Surrogate-model predictions

Q: What does ML-r²SCAN give for vacancy-mediated chlorine diffusion on the carbon sublattice in 4H-carborundum (charge state -1)?
A: The migration barrier is 3.67 eV.

Task: estimate the ML-predicted HSE06 result for diffusion of interstitial cobalt in ordered zinc blende Si0.5Ge0.5 (charge state +2).
Answer: migration barrier 0.66 eV

Task: estimate the estimated HSE06 result for the oxygen interstitial adjacent to a gallium vacancy in GaP (gallium monophosphide).
Answer: complex binding energy for (V_Ga-O_i)⁻ from V_Ga⁻ + O_i⁰ (> 0 is attractive) 1.19 eV

Q: What does surrogate HSE06 give for interstitial Be next to interstitial Li in wurtzite ZnO (P63mc) (remark: shallow levels aren't counted)?
A: The (3+/+) charge transition level below the CBM is 0.18 eV.

Task: estimate the ML-predicted HSE06 result for the nickel interstitial adjacent to a substitutional oxygen atom in Ge (germanium).
Answer: complex binding energy for neutral pair from neutral constituents (> 0 is attractive) 0.84 eV

Task: estimate the ML-HSE06 result for a substitutional lithium impurity at the zirconium site adjacent to a substitutional cadmium impurity at the hafnium site in monoclinic ordered Hf0.5Zr0.5O2 (Pc) (compositionally ordered alloy) (remark: shallow levels aren't counted).
Answer: (-/2-) charge transition level above the VBM 1.42 eV

Task: estimate the ML-estimated HSE06 result for Sn on Si's site next to interstitial Cr in α-quartz SiO2 (P3221) (remark: shallow levels aren't counted).
Answer: (-/2-) charge transition level above the VBM 7.48 eV

Task: estimate the surrogate HSE06 result for the hydrogen interstitial adjacent to a substitutional chlorine impurity at the oxygen site in theta-aluminum(III) oxide.
Answer: complex binding energy for Fermi level in the middle of the gap (> 0 is attractive) -0.2 eV